Machine-learning estimates, not calculations

Crystal & Method & Remark & Result \\
\hline
Pm-3m MgAg(100)/P6₃/mmc Tb(10-11) & estimated r²SCAN+rVV10 & - & interface separation energy 2.3 J m⁻² \\
Im-3m Nb(100) on Fd-3m Si(110) & estimated r²SCAN+rVV10 & this method failed a lab check: work of separation & interface separation energy 4.2 J m⁻² \\
Fd-3m ScNi₂(100)/P6₃/mmc Mg(10-11) & estimated r²SCAN+rVV10 & - & interface separation energy 2.4 J m⁻² \\
P6₃/mmc Ho(10-11)/Pm-3m Sc₃InN(110) & estimated r²SCAN+rVV10 & - & interface separation energy 2.4 J m⁻² \\
Pnma Co₂Si(100)/I4₁/amd CaCrO₄(101) & estimated r²SCAN+rVV10 & this method failed a lab check: work of separation & interface separation energy 1.8 J m⁻² \\
P6₃/mmc MnSb(10-10)/Pm-3m AuZn(100) & estimated r²SCAN+rVV10 & - & interface separation energy 1.6 J m⁻² \\
Fm-3m Co2MnSn(111) on Pm-3n V3Sb(100) & estimated r²SCAN+rVV10 & - & interface separation energy 4.8 J m⁻² \\
P-6m2 GaSe(0001) on Fm-3m PbTe(100) & estimated r²SCAN+rVV10 & - & interface separation energy 0.3 J m⁻² \\
Fm-3m PbS(100)/Fm-3m SrF₂(110) & estimated r²SCAN+rVV10 & - & interface separation energy 0.4 J m⁻² \\
P6₃/mmc MnSb(10-10)/P2/c MgWO₄(110) & estimated r²SCAN+rVV10 & this method failed a lab check: work of separation & interface separation energy 0.6 J m⁻² \\
I41/a BaMoO4(001) on I-42d ZnSiAs2(100) & estimated r²SCAN+rVV10 & - & interface separation energy 0.4 J m⁻² \\
R-3c Ni₃C(01-12)/R-3m TlBiTe₂(0001) & estimated r²SCAN+rVV10 & this method failed a lab check: work of separation & interface separation energy 1.6 J m⁻² \\
Pnma LaBO₃(011)/Pnma TlF₃(010) & estimated r²SCAN+rVV10 & - & interface separation energy 1 J m⁻² \\
Ag(001) deposited on SnO2-terminated cubic perovskite-type BaSnO₃(001) & estimated r²SCAN+rVV10 & this method failed a lab check: a work of adhesion's change between two substrates & work of interfacial separation per unit area 1.3 J m⁻² \\
Fm-3m ThO₂(110)/P6₃mc ZnO(11-20) & estimated r²SCAN+rVV10 & - & interface separation energy 1.2 J m⁻² \\
Mo(110) on Ta2O5(110) (B-type pentoxide structure) & estimated r²SCAN+rVV10 & this method failed a lab check: a work of adhesion's change between two substrates & work of interfacial separation per unit area 1.7 J m⁻² \\
P-6m2 WC(10-10)/Pm-3m PrHg(111) & estimated r²SCAN+rVV10 & - & interface separation energy 3 J m⁻² \\
Fm-3m TiC(100)/P6₃/mmc Ho(10-10) & estimated r²SCAN+rVV10 & - & interface separation energy 2.8 J m⁻² \\
Pm-3m RuAl(100)/F-43m GaSb(110) & estimated r²SCAN+rVV10 & this method failed a lab check: work of separation & interface separation energy 3.7 J m⁻² \\
Pm-3m LaPd₃(111)/Pm-3m HoTl(111) & estimated r²SCAN+rVV10 & - & interface separation energy 2.3 J m⁻² \\
P63/mmc AuSn(0001) on I4/m Hf5Te4(100) & estimated r²SCAN+rVV10 & - & interface separation energy 1.6 J m⁻² \\
P-6m2 GaSe(0001)/Fddd InOF(100) & estimated r²SCAN+rVV10 & - & interface separation energy 0.4 J m⁻² \\
P-6m2 LiPd(0001)/Fm-3m Cu(100) & estimated r²SCAN+rVV10 & - & interface separation energy 3.1 J m⁻² \\
R-3m Ti₅Al₂C₃(0001)/P6₃/mmc Nb₂AlC(0001) & estimated r²SCAN+rVV10 & - & interface separation energy 5.1 J m⁻² \\
Al(001) deposited on Pt-terminated delafossite-type PtCoO₂(0001) & estimated r²SCAN+rVV10 & this method has passed no lab check, and failed one on pairs that react & work of interfacial separation per unit area 6 J m⁻² \\
Pnma Co₂Si(001)/P6/mmm YB₂(10-10) & estimated r²SCAN+rVV10 & - & interface separation energy 4.8 J m⁻² \\
RuAl(110) deposited on fluorite-type CeO₂(110) & estimated r²SCAN+rVV10 & this method failed a lab check: a work of adhesion's change between two substrates & work of interfacial separation per unit area 2 J m⁻² \\
Pnma TiB(001)/Cmcm TiSi₂(001) & estimated r²SCAN+rVV10 & - & interface separation energy 3.6 J m⁻² \\
AgMg(110) deposited on rhenium diboride-type ReB₂(11−20) & estimated r²SCAN+rVV10 & this method has passed no lab check, and failed one on pairs that react & work of interfacial separation per unit area 3 J m⁻² \\
P6₃/mmc Pt₂B(0001)/Pnma Cd₂GeAs₄(100) & estimated r²SCAN+rVV10 & this method failed a lab check: work of separation & interface separation energy 1.7 J m⁻² \\
Im-3m Li(111)/Pnma Ca₃SiO(110) & estimated r²SCAN+rVV10 & this method failed a lab check: work of separation & interface separation energy 1.2 J m⁻² \\
Cd(0001) deposited on wurtzite-type GaN(10−10) & estimated r²SCAN+rVV10 & this method failed its lab check & work of interfacial separation per unit area 1 J m⁻² \\